Approximate values from a learned model for real and hypothetical materials (not calculations)

Mg15CoO16 (P4/mmm)
functional: ML-r2SCAN meta-GGA
estimated band gap: 1.77 eV